| Crystal | Functional | Remark | Electron barrier [eV] |
|---|---|---|---|
| ScPt/H-terminated diamond(100) | ML-r2SCAN with HSE06 band edges | this method failed a lab check | 4.47 |
| NiZn/InAlAs<sub>2</sub>(001) | ML-r2SCAN with HSE06 band edges | this method failed a lab check | 0.54 |
| Pt<sub>3</sub>Pb/diamond(111) | ML-r2SCAN with HSE06 band edges | this method failed a lab check | 4.11 |
| Ag<sub>3</sub>Sb/AlN(10-10) | ML-r2SCAN with HSE06 band edges | this method failed a lab check | 2.98 |